Machine-learned estimates follow: all values approximate what the named method would give, and none is a calculation or measurement. Some random noise has been added.

For F at a substitutional site paired with interstitial F (F_{Ge}–F_{i}) in diamond-cubic Ge (Fd-3m), the ML-HSE06 pair binding energy (isolated defects minus complex) for neutral defects is about 1.6 eV.
[ML-HSE06] The E_bind for neutral pair from neutral constituents (positive means attraction) for the N_i–Ba_Ge complex in zinc-blende Si0.5Ge0.5 (F-43m, No. 216, alloy with ordered site occupancy) is 2.8 eV.
Property: total binding energy (energy released on assembling the neutral cluster from isolated neutral defects); system: a vacancy decorated with two Zn and one Mg on adjacent substitutional sites in Si (elemental silicon); ML-HSE06 value: about 5.6 eV.
The ML-r2SCAN+rVV10 functional places the relaxed separation work (lower of the values for leaving the impurity on the film or on the substrate) for an interface holding 0.90 ML of B between Ga(010) and Ta-terminated tungsten carbide-type TaN(10-11) (remark: this method has passed no lab check, and failed one on pairs that react) at about 3.2 J/m^2.
Method: ML-HSE06; property: trap binding energy (last interstitial only, all species neutral, positive if trapped); structure: interstitial C added to a vacancy decorated with two Bi on adjacent substitutional sites in diamond cubic Si; value: 2.72 eV.
For a system consisting of S at a site normally held by Si at the a-Ca0.8Ge0.2O1.2/SiGe(001) interface (remark: an idealized interface; a learned potential made the glass), the ML-r2SCAN best-site segregation energy (interface minus semiconductor interior) is -1.4 eV.
In this work, the segregation energy (best interface site versus semiconductor bulk, negative values favour pile-up) for a single Pt interstitial at the interface that Si(111) forms with Pt (fcc) (remark: an idealized interface) at the ML-r2SCAN level is -2.0 eV.
Within the ML-HSE06 approximation, the pair binding energy (neutral defects, energy released on pairing) for Cd$_\text{Zn}$–V$_\text{Te}$ in ZnTe takes the value 0.5 eV.
For a single La atom replacing W with the Br_Se substitutional defect as its nearest neighbour in 1L-WSe2, the ML-HSE06 association energy (energy released on pairing, with all species neutral) is 2.33 eV.
ML-r2SCAN | Ga occupying one Si site at the interface of HfSn on Si(001) (remark: an idealized interface) | energy of segregation (dopant at the optimal interface site minus dopant in the semiconductor) | about -0.6 eV
Result for Au on Si's site next to interstitial Ru in diamond cubic Si (Fd-3m), ML-HSE06 level, pair binding energy (neutral pair from neutral constituents, energy released on pairing): about 1.5 eV.
